At the ML-HSE level, TaRhO₄ (C2/m) shows an E_f of -2.03 eV/atom.
At the ML-r²SCAN level, a neutral Sr vacancy in SrMo3O10 (P21/c) (Sr-rich) shows a formation enthalpy of 11.02 eV.
At the ML-r²SCAN+rVV10 with HSE06 band edges level, cubic BP (111)B covered by rhombohedral NaYS₂ (101̄4) shows a band offset VBM(film) − VBM(substrate) of -1.80 eV.
According to ML-r²SCAN, In₂Nb₅SrNaK₄O₁₉ (Cm) has a hole effective mass mp* of 2.75 m_0.
At the ML-r²SCAN+rVV10 level, a-Ga-In-Zn-O (cation ratio Ga:In:Zn = 62:20:18) (remark: a learned potential made the glass) shows a dens. of 5.65 g/cm³.
According to ML-r²SCAN, a neutral O vacancy in SnCu₂Cr₆Al₃Te₁₂O₃ (Imm2) (O-rich conditions) has a formation enthalpy of 4.69 eV.
According to ML-r²SCAN, Fe₂InF₉ (I4̄) has a high-frequency dielectric constant ε∞ (r2SCAN) of 2.49.
According to ML-r²SCAN, Hf₉C₆Si₂ (C2/m) has a shear modulus of 128 GPa.
At the ML-r²SCAN level, amorphous silicon gallium oxide (Ga/(Si+Ga) = 0.13) (remark: a learned potential made the glass) shows a static relative permittivity εr of 4.24.
According to ML-r²SCAN+rVV10, a-BaAlGaOx (Ba:Al:Ga = 44:43:13) (remark: a learned potential made the glass) has an elastic modulus of 61 GPa.
At the ML-GGA-PBEsol level, V₅Ge₃ (I4/mcm) shows a bulk modulus K of 193 GPa.
According to ML-r²SCAN+rVV10, TlH₂PO₄ (P2₁/c) has an E_f of -1.70 eV/atom.
At the ML-r²SCAN+U level, the NbSnCoO₆(001) surface (P2₁2₁2) (from the bulk band edges) shows an ionization potential of 7.77 eV.
According to ML-r²SCAN, Al₇Sr₆O₁₆ (I4̄3d) (remark: without LO-TO splitting) has a top zone-centre optical mode of 911 cm-1.
At the ML-r²SCAN level, Mg₂BaS₃ (Immm) shows an E_f of -1.90 eV/atom.
According to an ML model of the study of adsorption in HSE06+D4 (starting from r²SCAN+rVV10's structures), the Pd₃Ir₂Ni₃La₈(101̄4) surface (P3̄m1) has an O adsorption energy (HSE06+D4) of -2.31 eV.
According to ML-r²SCAN, a neutral O vacancy in MoAu₄O₄ (Pca2₁) (O-rich conditions) has a formation enthalpy of 2.82 eV.
At the ML-r²SCAN level, Sr₂OF₂ (F222) shows an E_f of -3.59 eV/atom.
At the ML-r²SCAN level, a dilute Hf solute in Nb shows a heat of solution ΔH_sol from the pure element of 0.28 eV.
At the ML-HSE level, an O vacancy in FeAlC₃O₉ (Pmm2) (remark: further charges may be stable) shows a transition level ε(0/-) measured from the VBM of 3.76 eV.
At the ML-r²SCAN level, TaSi₆₃ (Fm3̄m) shows a shear modulus of 63 GPa.
According to ML-HSE, Sr on La's site in SrLa2O4 (Pnma) (remark: further charges may be stable) has a transition level ε(+/0) measured from the VBM of 0.39 eV.
According to ML-r²SCAN, La3PdAu (Pmc21) has an estimated E_gap of 0.00 eV.
According to ML-r²SCAN+rVV10, Si6GeAs6Se10 (P42/m) has an electron band mass of 0.91 m_0.
At the ML-r²SCAN level, Zn on 4H-SiC(0001) shows an interfacial energy of 1.66 J m⁻².
According to ML-r²SCAN+rVV10, C₂₄H₃₀Cl₈O₆S₂ (P1̄) has an electron band mass of 7.5 m_0.
According to ML-r²SCAN+rVV10 with HSE06 band edges, La replacing Hg in Hg₂MgSe₃ (Imm2) (in the growth environment that most promotes this defect) (remark: further charges may be stable) has a defect formation energy E^f for a mid-gap Fermi level of 0.94 eV.
According to ML-r²SCAN+rVV10, BL Sr₂CuO₂Cl₂ (remark: this method failed a lab check) has an energy per unit area required to separate the layers of 0.332 J m⁻².
According to ML-r²SCAN+rVV10, the (110) surface of BaRhSn3 (I4mm) has a work function of 3.71 eV.
At the ML-r²SCAN level, the (221) surface of Mn3Ti5 (Cmmm) shows a γ_surf of 1.92 J m⁻².
According to ML-r²SCAN, CaTh(AsO4)(PO4) (I-4m2) has an estimated E_gap of 5.19 eV.
At the ML-r²SCAN level, the Ta₃NiCa(110) surface (I4mm) shows a work function of 3.74 eV.